* GeSnAs2 [R3m]: ML-r2SCAN+rVV10, without spin-orbit coupling, averaged at 300 K, over all directions direction-averaged hole mass 0.299 m0
* Co3GaSnS2 [R-3m]: ML-r²SCAN effective mass of holes 0.60 m0
* Ag2As2O5Br2 [C2/c]: ML-r2SCAN+rVV10 effective mass of holes 3.22 m0
* Na2PdP2O7 [C2/c]: ML-r²SCAN effective mass of holes 6.0 m0
* NaLi3TiS4 [P-43m]: ML-r2SCAN+rVV10 effective mass of holes 2.13 m0
* EuZrO3Cl [C2/m]: ML-r²SCAN effective mass of holes 5.4 m0
* Sb7Ta3O18 [P1]: ML-r²SCAN effective mass of holes 5.0 m0
* KSrMoF12 [Pnnm]: ML-r²SCAN effective mass of holes 21.7 m0
* K2LiVO4 [Cmc2_1]: ML-r²SCAN effective mass of holes 8.3 m0
* Ag3SbS3 [R3c]: ML-r²SCAN effective mass of holes 0.51 m0
* In4Sb2S9 [P2_1/m]: ML-r2SCAN+rVV10 effective mass of holes 1.82 m0
* Cd2GaCuSnTe5 [Cm]: ML-r2SCAN+rVV10 effective mass of holes 0.47 m0